{"formula": "K4AmO4", "sg": "I-4", "xc": "ML-r2SCAN shifted to the HSE06 gap", "birefringence at 589 nm": 0.155}
{"formula": "Te15TiO17", "sg": "Pmm2", "xc": "ML-r2SCAN+rVV10 shifted to the HSE06 gap", "birefringence at 589 nm": 0.49}